Calculated results with some random noise added

{"formula": "trigonal La2O3 (lanthana)", "sg": "P-3m1, #164", "case": "diffusion of the Ge_{La}-V_{La} complex, hexagonal, 2- charge state", "xc": "approximate HSE06", "remark": "The lowest form's or the saddle's largest moves, in the smaller cell and then in HSE06, add up to over 0.8 Å, so HSE06's value is less sure", "migration energy in the (0 0 1) plane [eV]": 2.1}
{"formula": "monoclinic HfO2", "sg": "P21/c", "case": "N on O's site next to Nb on Hf's site", "xc": "approximate HSE06", "remark": "the host may rearrange around N_O–Nb_Hf(+4); the host may rearrange around N_O(+3)", "pairing energy for N_{O}^{3+} + Nb_{Hf}^{+} → (N_{O}-Nb_{Hf})^{4+} (energy released on pairing) [eV]": -0.43}
{"formula": "beta-Ga2O3", "sg": "C2/m", "case": "Hf on Ga's site next to N on O's site", "xc": "approximate HSE06", "pairing energy for Hf_{Ga}^{+} + N_{O}^{-} → (Hf_{Ga}-N_{O})^{0} (energy released on pairing) [eV]": 0.67}
{"formula": "monoclinic InGaZnO4 (IGZO)", "sg": "P2/m, #10", "case": "defect pair of Si on the Ga site and Si on the Ga site, ordered alloy structure", "xc": "approximate HSE06", "pairing energy for n-type limit, EF = Ec (energy released on pairing) [eV]": -0.26}